Estimates, from a fitted model

# ML-estimated forbidden gap [electronvolts]
Rb2SnBr2.84I3.16 [#225] 1.6
Ta2Ag3Na3Se8 [#15] 1.9
InAs0.96P0.04 0.43
K2MgS2 3.9
MnNaO4 2.0
Ag4SSe 0.58
CsSbP2O6 4.1
BiRbCs2Cl6 3.3
CuCdLaS3 2.2
Na0.03Ag0.97Cl 3.2
NaZn4Ga3O9 3.2
CuGa0.1Cr0.9O2 3.1
Sn2SbS1.91Se0.09I3 1.6
InSb0.04As0.96 0.36
CdTiBa3SeO9 3.3
Cs8Sb4MoCl24 1.9
YRbSe2 [#166] 3.2
In0.6Ga0.4N [#186] 1.6
TeS3 2.0
Ag2MnGeS4 2.3
Zn2PtS4 1.5
TlP 0.41
In0.95Ge0.05As [F-43m] 0.51
CdZn4Se4O 2.1
In0.8Al0.2As0.8P0.2 1.1
CuIn0.7Cd0.3Se2 1.1
Tl2GeAs2Se6 1.3
Ag5YBa2O6 [#12] 2.2
ScZn0.2GaCu0.8O4 2.8
HoSb2BrO4 2.3
CdZnSiS4 [#40] 3.5
NaBi4W3S12 1.2